Task: estimate the ML-r²SCAN result for a neutral vacant Ge site (Va_Ge) in YIn2Ge2 (space group P-3m1) (Ge-rich).
Answer: formation energy 0.49 eV

Task: estimate the ML-r²SCAN result for Cs2K7Ti4HF26 (space group C2/c).
Answer: mean electron effective mass 48 electron masses

Task: estimate the ML-r²SCAN+rVV10 result for Na2Be3Tl4Ge3S12 (space group I-42m).
Answer: hole mass 0.94 m_e

Q: What does ML-r²SCAN give for the WMg5(10-10) surface (space group P6322)?
A: The work function is 3.57 eV.

Task: estimate the ML-HSE06 + SOC result for Al0.8125Ga0.1875N/In0.3125Al0.625Ga0.0625N on Al0.1875Ga0.8125N(10−10) (remark: this method failed a lab check).
Answer: electron barrier from the first layer into the second -1.14 eV

Q: What does ML-r²SCAN give for a neutral vacant Se site (Va_Se) in AgIn4Se7 (space group C2/m) (Se-rich)?
A: The formation energy is 0.36 eV.

Q: What does ML-r²SCAN+rVV10 give for YAgP2Se6 (2L) (remark: this method failed a lab check)?
A: The work of separation is 0.249 J/m².

Task: estimate the ML model of a dielectric-dependent hybrid + SOC result for the Ca0.5Pb0.5Zr0.5Hf0.5O3/Bi0.5La0.5GaO3 heterojunction grown on BiAl0.75Sc0.25O3(001) (remark: this method failed a lab check).
Answer: electron barrier from the first layer into the second -0.65 eV

Task: estimate the ML-r²SCAN+rVV10 result for Fd-3m PrPt2(100) on Fdd2 Y3Ge5(001) (remark: this method failed a lab check).
Answer: work of separation 2.85 J/m²

Task: estimate the ML-r²SCAN result for Ru solute in Ni at 500 K.
Answer: free energy of segregation to grain boundaries -0.23 eV

Q: What does ML-HSE give for N on O's site in Ag2Ti4O9 (space group P-1) (remark: further charges may be stable)?
A: The transition level above valence band (0/-1) is 0.70 eV.

Q: What does ML-r²SCAN+rVV10 give for the (Cr_Te + Te_Cr) defect complex in Y2CrTe3O12 (space group Pnma) (charge: 0)?
A: The energy to exchange two nearby atoms is 2.35 eV.